Learned estimates of DFT results for known or invented materials (not first-principles results)

[ML-HSE] YPN2 (C2/c, monoclinic): electronic contribution to the dielectric constant = 5.53
[ML-r²SCAN] ZnSi2O5(001) surface (C2/c, monoclinic), from the bulk band edges: ionization energy = 7.64 eV
[ML-r²SCAN+rVV10] a-Sn–Hf–B–O (18.7 at.% Sn, 10.9 at.% Hf, 4.4 at.% B and 65.9 at.% O) (remark: a learned potential made the glass): Young's modulus = 127 GPa
[ML-r²SCAN, quasi-harmonic to first order] Sc4ZrN5 (I4/mmm): r2SCAN-calculated average linear thermal expansivity at room temperature = 7.1 ×10⁻⁶ K⁻¹
[ML-r²SCAN+rVV10] a-Al–Hf–Ba–O (25.1 at.% Al, 10.1 at.% Hf, 3.5 at.% Ba and 61.3 at.% O) (remark: a learned potential made the glass): formation energy per atom = -3.39 eV per atom
[ML-r²SCAN+rVV10] amorphous Ti48Ta27Ge25 oxide (remark: a learned potential made the glass): Young's modulus = 90 GPa
[ML-r²SCAN, quasi-harmonic to first order] LaTe2O5Br (I4/mmm, tetragonal): r2SCAN-calculated average linear thermal expansivity at room temperature = 16.9 ×10⁻⁶ K⁻¹
[ML-r²SCAN] Zr15PN16 (Im-3m): B_0 = 248 GPa
[ML-RPBE] Ce3MgN4(131) surface (Cmmm, orthorhombic): H adsorption energy (RPBE) = -0.48 eV
[ML-HSE] SiC3(001) surface (P42/nmc, tetragonal), from the bulk band edges: ionization energy = 6.00 eV
[ML-r²SCAN] Te-doped Ru at 650 K: GB segregation free energy = -1.01 eV
[ML-r²SCAN+rVV10 with HSE06 band edges] Ni3CaS4 (Pmn21), Ag on Ca's site, in the growth that favours it most (remark: further charges may be stable): energy of defect formation with the Fermi level at the gap centre = 0.31 eV